Machine-learning estimates, not calculations

At the ML-predicted r2SCAN+rVV10 level, R-3m BaSiF6(11-20) on Fm-3m Na2Se(111) shows an interfacial work of separation of 0.33 J/m².
According to ML-predicted r2SCAN+rVV10, a rock-salt PaAs (100)/fcc copper (111) junction has an interfacial work of separation of 2.23 J/m².
According to ML-predicted r2SCAN+rVV10, a CrB-type nickel monoboride (010)/monoclinic magnesium metagermanate (110) junction (remark: this method failed a lab check: work of separation) has an interfacial work of separation of 0.68 J/m².
According to ML-predicted r2SCAN+rVV10, Al(111) on ZrC(110) (rock salt structure) (remark: this method has passed no lab check, and failed one on pairs that react) has an interfacial work of separation of 3.78 J/m².
At the ML-predicted r2SCAN+rVV10 level, a cubic tantalum carbide (100)/hexagonal cobalt (10-11) junction shows an interfacial work of separation of 3.1 J/m².
According to ML-predicted r2SCAN+rVV10, a hexagonal hafnium (10-10)/hexagonal tungsten diboride (0001) junction has an interfacial work of separation of 6.34 J/m².
At the ML-predicted r2SCAN+rVV10 level, I4/mcm Ta2Ni(101) on Fm-3m CaO(100) (remark: this method failed a lab check: work of separation) shows an interfacial work of separation of 1.51 J/m².
At the ML-predicted r2SCAN+rVV10 level, a cubic scandium trialuminide (110)/ilmenite-type calcium stannate (10-14) junction (remark: this method failed a lab check: work of separation) shows an interfacial work of separation of 2.4 J/m².